Machine-learning estimates, not calculations

With ML-predicted r2SCAN+rVV10, we obtain for an Ag(111)/NdMg2(110) junction a work per unit area to separate the interface into two free surfaces of 1.9 J m⁻². Calculations on a TiSi2(010) [Fddd]/K2MgH4(001) junction with ML-predicted r2SCAN+rVV10 (remark: this method failed a lab check: work of separation) yield a work per unit area to separate the interface into two free surfaces of 0.68 J m⁻². With ML-predicted r2SCAN+rVV10, we obtain for a Ni2Si(100)/TaB(010) junction a work per unit area to separate the interface into two free surfaces of 5.53 J m⁻². Calculations on a Hf5Ge3(10-10)/Ta4AlC3(0001) junction with ML-predicted r2SCAN+rVV10 yield a work per unit area to separate the interface into two free surfaces of 4.31 J m⁻². With ML-predicted r2SCAN+rVV10, we obtain for a hexagonal NbN(10-10)/Sb2S3(100) junction (remark: this method failed a lab check: work of separation) a work per unit area to separate the interface into two free surfaces of 0.37 J m⁻². With ML-predicted r2SCAN+rVV10, we obtain for a Ti6O(0001)/Mo(111) junction a work per unit area to separate the interface into two free surfaces of 4.82 J m⁻². With ML-predicted r2SCAN+rVV10, we obtain for a LuIr2(111)/Nb6C5(11-1) junction a work per unit area to separate the interface into two free surfaces of 4.03 J m⁻². With ML-predicted r2SCAN+rVV10, we obtain for Sb(0001)/PbF2(110) (fluorite structure) (remark: this method failed a lab check: a work of adhesion's change between two substrates) a reversible work per unit area to separate the interface into two free surfaces of 0.23 J m⁻². With ML-predicted r2SCAN+rVV10, we obtain for a NiSi3P4(102)/PrAlO3(10-14) junction a work per unit area to separate the interface into two free surfaces of 1.04 J m⁻². Calculations on a RuAl(110)/BaAg2(121) junction with ML-predicted r2SCAN+rVV10 yield a work per unit area to separate the interface into two free surfaces of 2.04 J m⁻². With ML-predicted r2SCAN+rVV10, we obtain for a Ta4AlC3(0001)/BaCu2S2(100) junction (remark: this method failed a lab check: work of separation) a work per unit area to separate the interface into two free surfaces of 3.16 J m⁻². With ML-predicted r2SCAN+rVV10, we obtain for I4/mcm Mo5Si3(101) on Pnnm CaCl2(010) (remark: this method failed a lab check: work of separation) a work per unit area to separate the interface into two free surfaces of 0.88 J m⁻². With ML-predicted r2SCAN+rVV10, we obtain for a cubic ZrO2(111)/SrBiO3(011) junction a work per unit area to separate the interface into two free surfaces of 0.85 J m⁻². With ML-predicted r2SCAN+rVV10, we obtain for an YCu5(10-10)/KNdS2(0001) junction (remark: this method failed a lab check: work of separation) a work per unit area to separate the interface into two free surfaces of 0.55 J m⁻². Calculations on a Sn(100)/Cs(110) junction with ML-predicted r2SCAN+rVV10 yield a work per unit area to separate the interface into two free surfaces of 0.7 J m⁻². With ML-predicted r2SCAN+rVV10, we obtain for a Ru(10-10)/Ta5Si3(110) junction a work per unit area to separate the interface into two free surfaces of 5.46 J m⁻².